Estimated by a model fitted to DFT

compound  symmetry  case  method  remark  result
HfZrO4  Pc  first-neighbour pair formed by a vacancy on the O sublattice and the Be_i defect, an ordered alloy  estimated HSE06  shallow levels aren't counted  E(-1/-2) − E_VBM 5.05 eV
wurtzite AlN  -  Ga on the Al site next to substitutional Mn on the Al sublattice  ML-predicted HSE06  shallow levels aren't counted  location of ε(0/-1) above the valence band edge 2.35 eV
β-Si3N4  -  Ag on Si's site next to C on Si's site  estimated HSE06  shallow levels aren't counted  +1/0 thermodynamic level (from VBM) 0.46 eV
zinc-blende ZnS  F-43m  N_i-Na_i pair  ML-estimated HSE06  shallow levels aren't counted  transition level above valence band (+2/+1) 0.34 eV
α-quartz SiO2  P3221  As on Si's site next to interstitial Na  estimated HSE06  shallow levels aren't counted  transition level above valence band (0/-2) 7.19 eV
zinc-blende CdTe  F-43m  W-on-Cd substitution with P at a site normally held by Te as its nearest neighbour  ML-predicted HSE06  shallow levels aren't counted  (0/-1) level measured from the valence band maximum 1.34 eV
rhombohedral LaAlO3  -  K_La-Co_i complex  surrogate HSE06  shallow levels aren't counted  ε(+2/+1) − E_V 0.09 eV
wurtzite GaN  -  1NN complex of the W_Ga substitutional defect with substitutional Ti on the Ga site  ML-HSE06  shallow levels aren't counted  ε(+2/+1) − E_V 2.27 eV